Machine-learning estimates, not calculations

{"formula": "germanium-I", "case": "defect pair of F at an interstitial site and Na at an interstitial site (F_{i}–Na_{i})", "xc": "estimated HSE06", "binding energy E_b (neutral defects, positive = bound) [eV]": 1.28}
{"formula": "3C-silicon carbide", "case": "defect pair of a Sn dopant on a C site and a Si vacancy (SnC–VSi)", "xc": "ML-HSE06", "remark": "shallow levels aren't counted", "charge-state transition level (−/0) referenced to the VBM [eV]": 1.6}
{"formula": "rocksalt zirconium nitride", "sg": "No. 225", "case": "diffusion of Zr-site La via Zr vacancies", "xc": "ML-r2SCAN", "migration barrier [eV]": 4.26}
{"formula": "Si2N2O", "sg": "Cmc21", "case": "C migration by the interstitial mechanism, orthorhombic, charge -2", "xc": "ML-estimated HSE06", "migration barrier [eV]": 1.95}
{"formula": "2H-tungsten disulfide", "sg": "No. 194", "case": "defect pair of a Ca dopant on a W site and a La dopant on a W site (CaW–LaW)", "xc": "ML-predicted HSE06", "remark": "shallow levels aren't counted", "charge-state transition level (−/0) under the CBM [eV]": 1.04}
{"formula": "tetragonal zirconia", "sg": "No. 137", "case": "Al_{i} migration, singly positive", "xc": "ML-estimated r2SCAN", "migration barrier [eV]": 1.75}
{"formula": "wurtzite gallium nitride", "sg": "No. 186", "case": "defect pair of a Be dopant on a Ga site and Co at an interstitial site (Be_{Ga}–Co_{i})", "xc": "estimated HSE06", "binding energy E_b ((Be_{Ga}–Co_{i})⁺ from Be_{Ga}⁻ + Co_{i}²⁺, positive = bound) [eV]": 1.86}
{"formula": "alpha-quartz silica", "sg": "No. 154", "case": "defect pair of a S dopant on an O site and a Sc dopant on a Si site (SO–ScSi)", "xc": "ML-HSE06", "binding energy E_b (neutral defects, positive = bound) [eV]": 2.2}
{"formula": "beta-Si3N4", "sg": "P63/m", "case": "Ca on Si's site next to S on N's site", "xc": "ML-HSE06", "binding energy E_b ((Ca_{Si}–S_{N})⁻ from Ca_{Si}²⁻ + S_{N}⁺, positive = bound) [eV]": 1.81}
{"formula": "ferroelectric orthorhombic hafnium oxide", "case": "defect pair of a Mo dopant on a Hf site and a Ti dopant on a Hf site (MoHf–TiHf)", "xc": "estimated HSE06", "remark": "shallow levels aren't counted", "charge-state transition level (4−/3−) referenced to the VBM [eV]": 5.42}
{"formula": "HfZrO4", "sg": "Pc", "case": "Fe on Zr's site next to Na on Zr's site, an ordered alloy", "xc": "ML-estimated HSE06", "binding energy E_b ((Fe_{Zr}–Na_{Zr})⁴⁻ from Fe_{Zr}⁻ + Na_{Zr}³⁻, positive = bound) [eV]": -0.27}
{"formula": "bixbyite indium oxide", "sg": "No. 206", "case": "defect pair of a Si dopant on an In site and a native In interstitial (Si_{In}–In_{i})", "xc": "estimated HSE06", "binding energy E_b ((Si_{In}–In_{i})²⁺ from Si_{In}⁺ + In_{i}⁺, positive = bound) [eV]": 1.3}